# Surrogate-model predictions (not first-principles results)

We ran ML-DFT-r2SCAN on Y4PtGe12 in Im-3m, no. 229 and found that its modulus of elasticity in shear is 32.6 GPa. We ran ML-r2SCAN+rVV10 on CsBa2Sr2Zn16Ag7 in Pmm2, no. 25 and found that its modulus of elasticity in shear is 15.1 GPa. We ran ML-DFT-r2SCAN on CIr3 in I4/mmm and found that its modulus of elasticity in shear is 202 GPa. When Ca2AuAs6 in P-3m1, no. 164 is calculated with ML-r2SCAN+rVV10, the modulus of elasticity in shear is 16.1 GPa. When MnIr in P-6m2, no. 187 is calculated with ML-DFT-r2SCAN, the modulus of elasticity in shear is 121 GPa. We ran ML-DFT-r2SCAN on Zn4Ni3Ir in I4/mmm, no. 139 and found that its modulus of elasticity in shear is 73 GPa. When GaNb3O9 in Pmma is calculated with ML-DFT-r2SCAN, the modulus of elasticity in shear is 64 GPa. When ZrVCr in Imma, no. 74 is calculated with ML-r2SCAN+rVV10, the modulus of elasticity in shear is 32.4 GPa. When ScHfN2 in P4/mmm, no. 123 is calculated with ML-DFT-r2SCAN, the modulus of elasticity in shear is 190 GPa. When Bi3TeCl7 in P3m1, no. 156 is calculated with ML-r2SCAN+rVV10, the modulus of elasticity in shear is 7.6 GPa. We ran ML-DFT-r2SCAN on Zr3IrGa3Sn2 in P-62m, no. 189 and found that its modulus of elasticity in shear is 34.0 GPa. When Bi6AsO12 in R-3, no. 148 is calculated with ML-DFT-r2SCAN, the modulus of elasticity in shear is 30.0 GPa.